According to ML-r2SCAN+rVV10, CaGeSeTe (space group #62) has a hole effective mass m_p* of 0.5 m0.